* Si3Mo15Se19 (10-1) (P2_1/m, No. 11): ML-DFT-r2SCAN r2SCAN-calculated hydrogen adsorption energy ΔE_H 0.01 eV
* a-Si62Se20Sb11S7: ML-r2SCAN+D3 (remark: a learned potential made the glass) energy of formation per atom -0.19 eV per atom
* Ta2AlC on an InAlAs2(110) substrate: ML-DFT-r2SCAN interfacial energy 0.90 J/m2
* nickel diarsenide on a 3C-SiC(100) substrate: ML-r2SCAN with HSE06 band edges (remark: this method failed a lab check) n-type Schottky barrier height 0.58 eV
* a-Si0.51La0.46Ti0.03O0.88N0.59: ML-DFT-r2SCAN (remark: a learned potential made the glass) energy of formation per atom -2.54 eV per atom
* WCoGdNaO6 (P2_1, No. 4): ML-r2SCAN+U effective mass of holes 7.4 m₀
* Ti3N4 (titanium(IV) nitride) (I-43d, No. 220): ML-DFT-r2SCAN effective mass of holes 0.48 m₀
* Zn3MoP2 (Pmn2_1, No. 31): ML-DFT-r2SCAN bulk modulus K 116 GPa
* ZrSi on AlN(10-10): ML-r2SCAN with HSE06 band edges (remark: this method failed a lab check) n-type Schottky barrier height 2.47 eV
* orthorhombic BaPd(010) deposited on tetragonal Si3Ge(112) [diamond structure (110)]: ML-r2SCAN+rVV10 with HSE06 band edges (remark: this method failed a lab check) n-type Schottky barrier height 0.55 eV
* CdCa3Se4 (210) (P-43m, No. 215): ML-r2SCAN+rVV10 specific surface energy 0.65 J/m2
* film of orthorhombic Y3GaO6(110) on orthorhombic Rb2PtS2(013), lattice match 3: ML-r2SCAN+rVV10 (remark: this method failed a lab check) interfacial work of separation 0.80 J/m2
* amorphous SiO2/HfO2 with a mixed-oxide dipole layer (50% Al, 50% Ra): ML-DFT-r2SCAN (remark: a learned potential made the glass; this method failed a lab check; the HfO2 is largely crystalline) Vt shift -0.607 V
* Ge3N4 (germanium nitride) (P31c, No. 159), arsenic substitutional on germanium (AsGe): an ML model of the study of a defect (r2SCAN, against HSE06's band edges) (remark: further charges may be stable) defect formation energy at mid-gap under the most favorable growth conditions 1.80 eV
* SnSrCaSe4 (110) (Ama2, No. 40): ML-r2SCAN+rVV10 specific surface energy 0.46 J/m2
* a-S78Ti15Ga7: ML-r2SCAN+rVV10 (remark: a learned potential made the glass) gravimetric density 2.62 g/cm^3
* ZnTiO3 (zinc metatitanate) (R-3, No. 148), titanium-site vacancy (VTi): ML-r2SCAN with HSE06 band edges (remark: further charges may be stable) (+/0) level relative to the valence band maximum 1.55 eV
* cadmium selenide/CdSTe (Te fraction 0.375) interface, coherently strained to (001)-oriented AlSb: ML-HSE06 with spin–orbit coupling (remark: this method failed a lab check) conduction band step from the first layer to the second layer 0.20 eV
* P21/m HfSe3(001) on P63/m Si3N4(11-20): ML-r2SCAN+rVV10 with HSE06 band edges valence band step from the substrate to the film 0.76 eV
* FeRu4W (P4/mmm, No. 123): ML-DFT-r2SCAN predicted VBM–CBM gap 0.00 eV
* AlGa7Sb8 (F-43m, No. 216), antimony self-interstitial (Sb_{i}): ML-r2SCAN with HSE06 band edges (remark: further charges may be stable) (0/-) level relative to the valence band maximum 0.60 eV
* PbWHf (P4/nmm, No. 129): ML-DFT-r2SCAN ρ(300 K) 27.2 micro-ohm cm
* In0.3125Ga0.6875As0.0625Sb0.9375/InAlAs (In fraction 0.9375) interface, coherently strained to (001)-oriented In0.375Ga0.625Sb: ML-HSE06 with spin–orbit coupling (remark: this method failed a lab check) conduction band step from the first layer to the second layer -0.54 eV
* Ag5Cl (P-3m1), (0001) surface: ML-DFT-r2SCAN specific surface energy 0.34 J/m2